Estimated by a model fitted to DFT

Formula, Space group, System, Theory, Remark, Result
monoclinic ZrO2, P21/c, nearest-neighbour configuration of the Be-on-Zr substitution and Hf at a site normally held by Zr, ML-predicted HSE06, shallow levels aren't counted, energy of the 0/-2 transition below the conduction band bottom 3.8 eV
baddeleyite-type HfO2, -, K on the Hf sublattice with a single C atom replacing O as its nearest neighbour, ML-predicted HSE06, shallow levels aren't counted, -2/-3 level below the conduction band minimum 1.79 eV